Surrogate-model predictions for known or invented materials (not simulated directly).

We ran ML-r2SCAN on the V6Mg4N12O(110) surface in I-43m, cubic (from the bulk band edges) and found that its EA is 4.28 eV.
When the C2H5RbN3O3PS2(1-10) surface in P-1, triclinic (from the bulk band edges) is calculated with ML-HSE06, the EA is 1.65 eV.
When the (01-120) surface of CdBiPS in R3m (from the bulk band edges) is calculated with ML-r²SCAN+rVV10, the EA is 4.00 eV.
We ran ML-r²SCAN+rVV10 on the C7H6ClNaO3Cr2(012) surface in P212121, orthorhombic (from the bulk band edges) and found that its EA is 2.98 eV.
We ran ML-r2SCAN on the MgCaO2(100) surface in Pna21, orthorhombic (from the bulk band edges) and found that its EA is 0.61 eV.
When the (010) surface of Ti6Bi12WSO36 in P-1 (from the bulk band edges) is calculated with ML-HSE06, the EA is 3.42 eV.
We ran ML-r2SCAN on the AlCd2AgS4(110) surface in I-42m, tetragonal (from the bulk band edges) and found that its EA is 4.47 eV.
We ran ML-HSE06 on the (111) surface of NiMnBr2O6 in P21/c (from the bulk band edges) and found that its EA is 4.70 eV.
When the (001) surface of ZnSe2O5 in C2/c (from the bulk band edges) is calculated with ML-HSE06, the EA is 2.51 eV.
When the Lu6Sr5SiO16(210) surface in Pnma, orthorhombic (from the bulk band edges) is calculated with ML-HSE06, the EA is 0.61 eV.
When the In6H8Cl2O4Pb2(11-2) surface in P21/c, monoclinic (from the bulk band edges) is calculated with ML-HSE06, the EA is 3.00 eV.
We ran ML-HSE06 on the In2CdCu2S5(312) surface in Cm, monoclinic (from the bulk band edges) and found that its EA is 4.55 eV.
When the Al2Mn2O7(110) surface in Fd-3m, cubic (from the bulk band edges) is calculated with ML-HSE06, the EA is 4.66 eV.
When the (100) surface of Gd3ThSc9B14O41 in Imm2 (from the bulk band edges) is calculated with ML-HSE06, the EA is 2.39 eV.
We ran ML-HSE06 on the fluorite-type RaF2(111) surface (from the bulk band edges) and found that its EA is 0.35 eV.
When the cubic Ca3N2(110) surface (from the bulk band edges) is calculated with ML-HSE06, the EA is 1.38 eV.
When the Al3GaO6(0001) surface in R-3, rhombohedral (from the bulk band edges) is calculated with ML-r2SCAN, the EA is 0.81 eV.
When the Mn2Rb3Si3Se12(110) surface in I41/a, tetragonal (from the bulk band edges) is calculated with ML-HSE06, the EA is 4.12 eV.
We ran ML-r2SCAN on the SnLiSc(100) surface in Pnma, orthorhombic (from the bulk band edges) and found that its EA is 2.56 eV.
We ran ML-r2SCAN on the Th3PbO8(001) surface in I-42m, tetragonal (from the bulk band edges) and found that its EA is 4.22 eV.
We ran ML-r2SCAN on the Ca12Na2As3S3N9(100) surface in I4cm, tetragonal (from the bulk band edges) and found that its EA is 2.10 eV.
When the (10-10) surface of Ra3MgTa2O9 in P-3m1 (from the bulk band edges) is calculated with ML-HSE06, the EA is 0.73 eV.
We ran ML-r²SCAN+rVV10 on the (100) surface of BaMn2BiAs in I4mm (from the bulk band edges) and found that its EA is 3.28 eV.
We ran ML-HSE06 on the CdZn3S4(110) surface in P-43m, cubic (from the bulk band edges) and found that its EA is 3.79 eV.
When the InAgO2(10-12) surface in P63/mmc, hexagonal (from the bulk band edges) is calculated with ML-HSE06, the EA is 4.26 eV.
When the BeZnCd2S4(010) surface in Pc, monoclinic (from the bulk band edges) is calculated with ML-HSE06, the EA is 3.59 eV.
When the Al2TeS4(231) surface in I4/m, tetragonal (from the bulk band edges) is calculated with ML-r²SCAN+rVV10, the EA is 3.97 eV.
We ran ML-HSE06 on the Hf2N2Te(0001) surface in P63/mmc, hexagonal (from the bulk band edges) and found that its EA is 4.82 eV.
We ran ML-r2SCAN on the NbNaF6(10-14) surface in R-3, rhombohedral (from the bulk band edges) and found that its EA is 4.37 eV.
We ran ML-HSE06 on the (211) surface of Na4Ca(CN2)3 in Im-3m (from the bulk band edges) and found that its EA is 0.10 eV.
When the Ga7InN8(001) surface in Cm, monoclinic (from the bulk band edges) is calculated with ML-r2SCAN, the EA is 3.76 eV.
When the (010) surface of Cu2CaSnTe3Se in Cm (from the bulk band edges) is calculated with ML-HSE06, the EA is 4.42 eV.